Surrogate-model predictions

crystal, space group, case, functional, remark, result
rutile GeO2, -, nearest-neighbor pair of Zr substituting for Ge and Al replacing a Ge atom, ML-estimated HSE06, -, binding energy (positive if they attract) (Fermi level at the valence band's top) 0.12 eV
ZrO2, P42/nmc, "Al on interstitial sites, q = +3, tetragonal", ML-estimated r2SCAN, -, migration energy 1.92 eV
monoclinic HfO2, P21/c, one Cu atom in an interstitial position with one Nb atom in place of a host Hf atom as its nearest neighbour, estimated HSE06, -, fixed-charge binding energy (q = -2) 0.2 eV
diamond cubic Si, Fd-3m, 1NN complex of a single Si vacancy with interstitial N, estimated HSE06, shallow levels aren't counted, +1/0 thermodynamic level below the CBM 0.85 eV